Estimates for ideal, clean interfaces

Formula	Theory	Remark	Result
Fm-3m Cs2PtCl6(110) on Pnma GdAlO3(100)	surrogate r2SCAN+rVV10	-	ideal work of separation (W_sep) 1 J m-2
cubic LaSb(100) grown on cubic Bi12SiO20(100)	surrogate r2SCAN+rVV10	this method failed a lab check: work of separation	ideal work of separation (W_sep) 1.27 J m-2
hexagonal Ti2GaN(0001) grown on cubic MgSc2S4(100)	surrogate r2SCAN+rVV10	this method failed a lab check: work of separation	ideal work of separation (W_sep) 2.3 J m-2
CuPd(110) on Ti2N(111) (anti-rutile structure)	surrogate r2SCAN+rVV10	this method has passed no lab check, and failed one on pairs that react	separation work 3.31 J m-2
monoclinic Ta2Te3(20-1) grown on cubic HfMo2(100)	surrogate r2SCAN+rVV10	-	ideal work of separation (W_sep) 1.83 J m-2
orthorhombic VB(010) grown on orthorhombic LaOS(110)	surrogate r2SCAN+rVV10	this method failed a lab check: work of separation	ideal work of separation (W_sep) 2.5 J m-2
tetragonal Ta2Se(001) grown on cubic NbC(100)	surrogate r2SCAN+rVV10	-	ideal work of separation (W_sep) 0.78 J m-2
tetragonal PrSF(001) grown on orthorhombic CaSnO3(010)	surrogate r2SCAN+rVV10	-	ideal work of separation (W_sep) 1.43 J m-2
F-43m GaP(110) on Cmc21 HfGeTe4(010)	surrogate r2SCAN+rVV10	-	ideal work of separation (W_sep) 0.35 J m-2
hexagonal MoN(11-20) grown on cubic Cr(111)	surrogate r2SCAN+rVV10	-	ideal work of separation (W_sep) 4.17 J m-2
orthorhombic TiSi(110) grown on monoclinic NbTe2(10-1)	surrogate r2SCAN+rVV10	-	ideal work of separation (W_sep) 0.96 J m-2
Au(111) on SnO2-ended BaSnO3(001) (cubic perovskite structure)	surrogate r2SCAN+rVV10	this method failed a lab check: a work of adhesion's change between two substrates	separation work 0.99 J m-2
cubic Li2O(111) grown on rhombohedral RbTbSe2(0001)	surrogate r2SCAN+rVV10	-	ideal work of separation (W_sep) 0.2 J m-2
I4/mmm In(001) on C2/c BiVO4(010)	surrogate r2SCAN+rVV10	this method failed a lab check: work of separation	ideal work of separation (W_sep) 0.66 J m-2
cubic Au(100) grown on tetragonal TaAs(103)	surrogate r2SCAN+rVV10	-	ideal work of separation (W_sep) 1.77 J m-2
cubic RbF(100) grown on orthorhombic RuSb2(010)	surrogate r2SCAN+rVV10	-	ideal work of separation (W_sep) 0.23 J m-2
P63/mmc Mg(0001) on Fm-3m K2Te(110)	surrogate r2SCAN+rVV10	this method failed a lab check: work of separation	ideal work of separation (W_sep) 0.42 J m-2
cubic Na(110) grown on tetragonal Mo2N(001)	surrogate r2SCAN+rVV10	-	ideal work of separation (W_sep) 1.18 J m-2
rhombohedral AlF3(01-12) grown on rhombohedral LiCoO2(0001)	surrogate r2SCAN+rVV10	-	ideal work of separation (W_sep) 0.67 J m-2
hexagonal RhTe(10-10) grown on cubic Si(110)	surrogate r2SCAN+rVV10	this method failed a lab check: work of separation	ideal work of separation (W_sep) 2.34 J m-2
orthorhombic PtGe2(110) grown on tetragonal CdSnP2(110)	surrogate r2SCAN+rVV10	this method failed a lab check: work of separation	ideal work of separation (W_sep) 0.93 J m-2
hexagonal Ti2AlN(0001) grown on hexagonal MgB2(10-10)	surrogate r2SCAN+rVV10	-	ideal work of separation (W_sep) 5.63 J m-2
hexagonal Co(10-11) grown on cubic SmRh(111)	surrogate r2SCAN+rVV10	-	ideal work of separation (W_sep) 3.28 J m-2
Pd(001) on TiSi-ended Ti5Si3(0001) (Mn5Si3 structure)	surrogate r2SCAN+rVV10	this method has passed no lab check, and failed one on pairs that react	separation work 4.39 J m-2
hexagonal LiPd(0001) grown on hexagonal Ni3N(10-11)	surrogate r2SCAN+rVV10	-	ideal work of separation (W_sep) 3.02 J m-2
I4/mmm In(110) on P4/mcc TaTe4(100)	surrogate r2SCAN+rVV10	-	ideal work of separation (W_sep) 0.72 J m-2
hexagonal YbSi2(11-20) grown on tetragonal Zr2Si(211)	surrogate r2SCAN+rVV10	-	ideal work of separation (W_sep) 2.61 J m-2
hexagonal Zn(10-10) grown on cubic Nb3Au(100)	surrogate r2SCAN+rVV10	-	ideal work of separation (W_sep) 3.2 J m-2
Pmmn Ag3Sn(001) on Pbcn FeAl3Si2(100)	surrogate r2SCAN+rVV10	-	ideal work of separation (W_sep) 1.75 J m-2
tetragonal CuAlS2(101) grown on cubic Na2O(110)	surrogate r2SCAN+rVV10	-	ideal work of separation (W_sep) 1.17 J m-2
TaN(11-20) (P-62m) grown on hexagonal Pt2B(0001)	surrogate r2SCAN+rVV10	-	ideal work of separation (W_sep) 2.15 J m-2
cubic ZrO2(110) grown on cubic Bi4Ge3O12(110)	surrogate r2SCAN+rVV10	-	ideal work of separation (W_sep) 1.93 J m-2